Machine-learning estimates, not calculations

The Mg_Al-Te_O pair in α-Al2O3 was studied in surrogate HSE06 (remark: shallow levels aren't counted), where its position of the 0/-1 level above the VBM equals 2.85 eV. The first-neighbour pair formed by Si substituting for Hf and Te at a site normally held by O in monoclinic HfO2 was studied in estimated HSE06 (remark: shallow levels aren't counted), where its +2/0 ionization level above the VBM equals 2.12 eV. Within ML-HSE06, La on Zr's site next to Te on O's site in monoclinic ZrO2 (remark: shallow levels aren't counted) is found to have a E(+6/+5) − E_VBM of 0.05 eV. Within ML-HSE06, a nearest-neighbor pair of Si replacing a C atom and a Mg_Si substitution in 4H-SiC (remark: shallow levels aren't counted) is found to have a position of the +5/+3 level above the VBM of 0.1 eV.